Calculated results with some random noise added

Calculations on Lu on Hf's site next to Zr on Hf's site in monoclinic HfO2 in P21/c with approximate HSE06 yield a binding energy (positive if they attract) (between neutral defects) of 0.24 eV.

Calculations on the Mg-vacancy pair ($\mathrm{Mg_{Al}}$–$\mathrm{V_{Al}}$) in theta-Al$_2$O$_3$ with approximate HSE06 (remark: Mg_Al–v_Al can rearrange into a lower defect) yield a binding energy (positive if they attract) (between neutral defects) of 0.05 eV.